{"compound": "VPd15B8", "space_group": "Cm", "system": "Vac_V^{0}, V-rich", "method": "ML-r2SCAN", "formation energy [eV]": 1.5}
{"compound": "Nd3Mn", "space_group": "Pnma", "system": "V_Nd^{0}, Nd-rich", "method": "ML-r2SCAN", "formation energy [eV]": 1.7}
{"compound": "TaSe3", "space_group": "P21/m", "system": "neutral Ta vacancy, Ta-rich", "method": "ML-r²SCAN+rVV10", "formation energy [eV]": 4.3}
{"compound": "HfTeS4", "space_group": "C2/m", "system": "V_Te^{0}, Te-rich", "method": "ML-r²SCAN+rVV10", "formation energy [eV]": 2.4}
{"compound": "Ba2SnN2", "space_group": "P4_2/mbc", "system": "V_N^{0}, N-rich", "method": "ML-r2SCAN", "formation energy [eV]": 0.5}
{"compound": "RuGe2O6", "space_group": "P4_2/mnm", "system": "V_O^{0}, O-rich", "method": "ML-r2SCAN", "formation energy [eV]": 4.2}
{"compound": "EuSc2RuO6", "space_group": "P3_221", "system": "V_O^{0}, O-rich", "method": "ML-r2SCAN", "formation energy [eV]": 4.4}
{"compound": "ScP2N2", "space_group": "R-3m", "system": "V_N^{0}, N-rich", "method": "ML-r2SCAN", "formation energy [eV]": 1.4}